Wherever a method is named below, the value is a machine-learned estimate of what it would give, not a calculation or measurement. Some random noise has been added.

The entry for an extra cobalt atom between lattice sites trapped by the Se2V complex in diamond cubic silicon (Fd-3m) records the surrogate HSE06 trap binding energy (last interstitial only, all species neutral, positive if trapped) as about 2.7 eV.
The surrogate HSE06 result for the capture energy (drop in energy on adding one neutral interstitial to the neutral cluster) of a single aluminum interstitial held at a single Bi2V defect in diamond cubic silicon is 4.2 eV.
Turning to the S–Mg complex ($\mathrm{S_{i}}$–$\mathrm{Mg_{Ge}}$) in zinc blende Si$_{0.5}$Ge$_{0.5}$ (chemically ordered alloy), the surrogate HSE06 E$_b$ for neutral defects (energy released on pairing) amounts to about 1.9 eV.
With exchange and correlation described by surrogate HSE06, the pairing energy for neutral pair from neutral constituents (positive = bound) for the C–W complex (Cᵢ–Wᵢ) in α-germanium is 2.1 eV.
